Estimates, from a fitted model

# ML-estimated atomic volume [Å³]; ML-estimated linear thermal expansion coefficient [10⁻⁶/K]; ML-estimated bulk modulus [GPa]; ML-estimated melting point [K]
N2H8VO3F, 8.55 22 25.7 532
ordered Rb0.5Cs0.5SmS2, 29.3 16 43.7 1790
Ni2SiTm2 (space group P4/mbm, No. 127), 17.34 12 106 1550
Cs2GaSbF6, 21.0 25 27.0 827
Ho2AgBr7O6, 23.1 22 30.0 736
Pd2Fe5, 13.43 12 139 1484
SnH10C3Cl3O, 13.17 30 8.6 294
Sr3Al2P6H6O18, 12.04 16 52 1004
HoGe2Rh (space group Immm, No. 71), 18.25 12 123 1670
SrLi4, 29.1 38 11.7 490
Pd3Ge, 14.40 14 176 1407
V2H16C3N2O8, 8.32 21 25.3 548
GaSn0.3Mg2.7, 21.0 22 46.4 806
Cu2SnC8Cl2O8, 17.58 16 16.8 640
La0.52Nd0.48B6, 10.11 5.8 177 2906
VC0.45N0.55, 9.03 8 292 2494